Machine-learning estimates, not calculations

formula	space group	case	functional	result
aluminum nitride	-	As at the N position complexed with an Al vacancy	estimated DFT-HSE06	E$_{bind}$ for neutral defects (> 0 is attractive) 4.35 eV
α-Al2O3	R-3c	Ge on Al's site next to Nb on Al's site	surrogate DFT-HSE06	E$_{bind}$ for neutral defects (> 0 is attractive) 0.98 eV
IGZO	P2/m, no. 10	Si at the O position complexed with Sn at the Zn position, ordered alloy	surrogate DFT-HSE06	E$_{bind}$ for Fermi energy at mid-gap (> 0 is attractive) -0.29 eV
hexagonal boron nitride	-	Ca at the B position complexed with Li in an interstitial position	ML-DFT-HSE06	E$_{bind}$ for neutral defects (> 0 is attractive) 5.5 eV
monoclinic HfO2	P21/c	I on O's site next to a vacancy of O	estimated DFT-HSE06	E$_{bind}$ for neutral defects (> 0 is attractive) 1.31 eV
gallium(III) arsenide	-	Ga vacancy complexed with Mn in an interstitial position	ML-estimated DFT-HSE06	E$_{bind}$ for $\mathrm{V_{Ga}}^{1-}$ + $\mathrm{Mn_{i}}^{1+}$ -> ($\mathrm{V_{Ga}}$-$\mathrm{Mn_{i}}$)$^{0}$ (> 0 is attractive) 2.23 eV
monoclinic zirconium oxide	P2$_{1}$/c, no. 14	Na at the Zr position complexed with Ti at the Zr position	ML-DFT-HSE06	E$_{bind}$ for neutral defects (> 0 is attractive) 1.01 eV
CuAu-I ordered In$_{0.5}$Ga$_{0.5}$As	P$\bar{4}$m2, no. 115	Sr at the Ga position complexed with an As vacancy, ordered alloy	estimated DFT-HSE06	E$_{bind}$ for Fermi energy at mid-gap (> 0 is attractive) 1.03 eV